Estimates for ideal, clean interfaces

crystal, functional, remark, work of separation W_sep [J/m2]
P-6m2 TaN(11-20) on Fm-3m Ar(100), ML-predicted r²SCAN+rVV10, this method failed a lab check: work of separation, 0.18
YGa2(0001) on top of ThRh3(110), ML-predicted r²SCAN+rVV10, -, 4.12
MnTiO3(01-12) on top of Bi2SiO5(100), ML-predicted r²SCAN+rVV10, -, 1.9
I41md NbAs(103) on R-3m RbSmSe2(10-14), ML-predicted r²SCAN+rVV10, this method failed a lab check: work of separation, 0.57
CaAg(010) on top of Ge4As2Te7(0001), ML-predicted r²SCAN+rVV10, this method failed a lab check: work of separation, 1.1
Cu2CdGeSe4(001) on top of XeF2(101), ML-predicted r²SCAN+rVV10, -, 0.2
P63/mmc Ti(10-10) on R-3 ZnSnF6(01-12), ML-predicted r²SCAN+rVV10, this method failed a lab check: work of separation, 4.39
HoTe(100) on top of RbAu(100), ML-predicted r²SCAN+rVV10, this method failed a lab check: work of separation, 0.74